Predictions of a model fitted to DFT for possibly hypothetical materials:

We ran ML-r²SCAN+rVV10 on La6AuTe5(310) (C2/m, monoclinic) and found that its surface energy γ is 0.70 J m⁻².
We ran ML-HSE06 with spin–orbit coupling on the InAs0.6875Sb0.3125/Al0.75Ga0.25Sb interface on a (001) Al0.875Ga0.125Sb substrate (remark: this method failed a lab check) and found that its E_c(Al0.75Ga0.25Sb) - E_c(InAs0.6875Sb0.3125) is 1.33 eV.
When the In0.3125Al0.4375Ga0.25N/Mg0.0625Cd0.125Zn0.8125O interface on a (0001) GaN substrate is calculated with ML-HSE06 with spin–orbit coupling (remark: this method failed a lab check), the E_v(In0.3125Al0.4375Ga0.25N) - E_v(Mg0.0625Cd0.125Zn0.8125O) is -0.03 eV.
We ran ML-r2SCAN meta-GGA on the Ti3Rh5/Ge(110) interface and found that its energy per unit interface area is 0.53 J m⁻².
When YAu2ZnGa (I-4m2, tetragonal) is calculated with ML-r²SCAN, from the Fermi surface, the mean plasma energy ħω_p is 6.15 eV.
We ran ML-r²SCAN+rVV10 with HSE06 band edges on a cubic LaRh2(111)/hexagonal MoS2(0001) Schottky contact (remark: this method failed a lab check) and found that its Φ_Bn is 0.45 eV.
We ran ML-r2SCAN meta-GGA on a-(Ta2O5)0.649(HfO2)0.246(B2O3)0.105 (remark: a learned potential made the glass) and found that its low-frequency dielectric constant is 16.6.
When Sc2CdSi2 (P4/mbm, tetragonal) is calculated with ML-r2SCAN meta-GGA, the B_0 is 96 GPa.
When Se on S's site in ZnHgSb2Te2S3 (Cc) is calculated with ML-HSE06 hybrid DFT (remark: further charges may be stable), the (0/−) thermodynamic transition level above the valence band edge is 1.47 eV.
We ran ML-r2SCAN meta-GGA on Y4TiMn18Co14Cu3 (P4/mmm, tetragonal) and found that its B_0 is 117 GPa.
We ran ML-r2SCAN meta-GGA on NiBiSe(110) (P213, cubic) and found that its surface energy γ is 0.65 J m⁻².
When the La0.5Y0.5Al0.5In0.5O3/KNbO3 interface on a (001) La0.5Y0.5AlO3 substrate is calculated with an ML model of a dielectric-dependent hybrid with spin–orbit coupling (remark: this method failed a lab check), the E_c(KNbO3) - E_c(La0.5Y0.5Al0.5In0.5O3) is -3.36 eV.